Surrogate-model predictions

1. rhombohedral LaAlO3 [R-3c], Ga_Al-Mo_La pair: ML-predicted HSE06 (remark: shallow levels aren't counted) thermodynamic +2/+1 level above the valence band 2.47 eV
2. 4H-SiC, nearest-neighbor pair of magnesium substituting for carbon and a silver atom occupying a carbon site: ML-HSE06 (remark: shallow levels aren't counted) energy of the -2/-3 transition above the valence band top 2.66 eV
3. β-Ga2O3, complex of a germanium atom occupying a gallium site and an extra, interstitial fluorine atom: surrogate HSE06 (remark: shallow levels aren't counted) +2/+1 level, VBM-referenced 0.21 eV
4. ferroelectric orthorhombic HfO2, Ca_Hf substitutional defect adjacent to substitutional Na on the Hf site: estimated HSE06 (remark: shallow levels aren't counted) transition level above valence band (-1/-3) 1.54 eV